Estimated by a model fitted to DFT

When R3m KNO3(11-20) on P-3m1 HfS2(0001) is calculated with ML-predicted r2SCAN+rVV10, the work of separation is 0.25 J/m².
When R-3c Ti2O3(01-12) on P21/c MoO2(100) is calculated with ML-predicted r2SCAN+rVV10, the work of separation is 3.48 J/m².
We ran ML-predicted r2SCAN+rVV10 on Pbcn ditungsten carbide (101) grown on P63/mmc Pm (0001) and found that its work of separation is 3.69 J/m².
When I4/mmm La2BiO2 (101) grown on R-3m diyttrium carbide (0001) is calculated with ML-predicted r2SCAN+rVV10, the work of separation is 1.81 J/m².